Rough figures, taken from calculations and perturbed at random

crystal; space group; case; method; remark; result
monoclinic HfO2; P21/c; S on O's site next to Ti on Hf's site; approximate HSE06; -; (1-/2-) CTL above the VBM 5.52 eV
wurtzite GaN; #186; Cd_Ga-F_i pair; approximate HSE06; "Cd_Ga–F_i(+1) can rearrange into a lower defect; Cd_Ga–F_i can rearrange into a lower defect"; (1+/0) CTL above the VBM -0.26 eV